Approximate values from a learned model

crystal & theory & remark & index of refraction (n) for 633 nm light \\
\hline
amorphous Si57Hf20Al17La6 oxide & ML-r²SCAN with HSE06's shift & a learned potential made the glass; this method failed a lab check & 1.648 \\